# Estimates from a network trained on simulations for materials that may not exist (not simulated directly)

Calculations on monoclinic Ca3AsP (C2/c) with ML-r²SCAN with spin–orbit coupling yield a conduction band spin splitting parameter αc of 0.0000 eV Å.

With ML-DFT (r2SCAN), we obtain for monoclinic ScPaS4 (C2/m) a Δn of 0.546.

Calculations on monoclinic Pd2InO (P2_1) with ML-DFT (r2SCAN) yield a width of the hyperbolic frequency range of 0.000 eV.

With ML-DFT (r2SCAN), we obtain for triclinic CsTl2NpF8 (P1) a separation of the two highest valence bands in the VBM spin channel of 0.248 eV.